Surrogate-model predictions for possibly hypothetical materials.

According to ML-r2SCAN+rVV10 with HSE06 band edges, monoclinic SrNb2O6(101) on a tetragonal BaZrN2(001) substrate has a valence band offset of SrNb2O6 with respect to BaZrN2 of -3.3 eV.
At the ML-HSE level, orthorhombic NiNbP (space group Pnma) shows a predicted band gap of 0.0 eV.
According to ML-r2SCAN+rVV10, a-Sn–Ge–B (64 at.% Sn, 5 at.% Ge and 31 at.% B) (remark: a learned potential made the glass) has a per-atom formation energy of 0.3 eV/atom.
According to ML-r2SCAN+rVV10 with HSE06 band edges, rhombohedral BaNiF6(11-20) on a cubic CsAu(100) substrate has a valence band offset of BaNiF6 with respect to CsAu of -3.7 eV.